Estimated by a model fitted to DFT

compound; space group; case; functional; remark; result
HfSiO4; I41/amd; Ga_Si-Sn_Si complex; ML-predicted HSE06; shallow levels aren't counted; transition level below conduction band (+2/+1) 7.22 eV
monoclinic HfO2; -; substitutional Li on the Hf site next to the Lu-on-Hf substitution; surrogate HSE06; shallow levels aren't counted; transition level below conduction band (-1/-2) 4.27 eV
silicon; -; substitutional Ag on the Si site with B occupying one Si site as its nearest neighbour; surrogate HSE06; shallow levels aren't counted; energy of the +1/0 transition below the conduction band bottom 1.06 eV
α-Al2O3; -; Sn on Al's site next to Ti on Al's site; estimated HSE06; shallow levels aren't counted; 0/-1 thermodynamic level below the CBM 2.35 eV
wurtzite AlN; P63mc; substitutional Ti on the Al site next to the K interstitial; estimated HSE06; shallow levels aren't counted; +2/+1 transition level relative to the CBM (downward) 2.74 eV
bixbyite In2O3; Ia-3; one S atom in place of a host O atom immediately neighbouring Na at an interstitial site; ML-HSE06; shallow levels aren't counted; +7/+5 level below the conduction band minimum 2.18 eV
HfZrO4; Pc; O interstitial in the first coordination shell of Zr at a site normally held by O, an ordered alloy; ML-HSE06; shallow levels aren't counted; transition level below conduction band (+4/+2) 2.93 eV
BN; F-43m; nearest-neighbour configuration of one Mg atom in place of a host B atom and Zr occupying one B site; ML-predicted HSE06; shallow levels aren't counted; transition level below conduction band (0/-1) 0.56 eV
CaF2; Fm-3m; Sr_Ca-Cu_i pair; ML-predicted HSE06; shallow levels aren't counted; +3/+2 transition level relative to the CBM (downward) 8.55 eV
fluorite CeO2; -; complex of a tin atom occupying a cerium site and strontium in place of one cerium atom; ML-predicted HSE06; shallow levels aren't counted; E_C − ε(+1/0) 2.94 eV
zinc-blende GaAs; F-43m; one Ti atom in place of a host Ga atom and the H_i defect on neighbouring sites; ML-estimated HSE06; shallow levels aren't counted; charge transition level (+1/0) below the conduction band minimum 0.96 eV
rock-salt MgO; -; complex of substitutional Sn on the Mg sublattice and a Ti atom occupying a Mg site; ML-predicted HSE06; shallow levels aren't counted; transition level below conduction band (+4/+3) 4.47 eV